At the ML-r2SCAN+rVV10 with HSE06 band edges level, Co₃O₄(100) deposited on La₄Ti₃O₁₂(101̄4) shows a barrier height for holes going from Co₃O₄ to La₄Ti₃O₁₂ of 0.51 eV.

At the ML model of the study of adsorption in HSE06 (starting from r2SCAN's structures) level, a (110)-oriented surface of SrV₂Se₆ (strontium vanadium selenide) (P1̄) shows a HSE06 adsorption energy of O of 1.41 eV.

According to ML-r2SCAN, Sc₆Sn₂B (scandium tin boride) (Fm3̄m) has an E_form of -0.59 eV per atom.

According to ML-r2SCAN, HgGe (mercury germanide) (P6₃/mmc) has a plasma frequency of 6.79 eV.

According to ML-r2SCAN, CdGa2O4 (Fd-3m) has an optical dielectric constant calculated with r2SCAN of 4.08.

According to ML-r2SCAN, Pb7Mn2Si6O21 (R-3) has a predicted energy band gap of 2.54 eV.

At the ML-r2SCAN+rVV10 level, amorphous Si-Hf-B-Al-O (cation ratio Si:Hf:B:Al = 48:20:17:15) (remark: a learned potential made the glass) shows a Young's modulus E of 71 GPa.

According to ML-r2SCAN with HSE06 band edges, interstitial Pb in Pb2TiSnO6 (P4mm) (remark: further charges may be stable) has a trap level E_t − E_v (+/0) of 2.82 eV.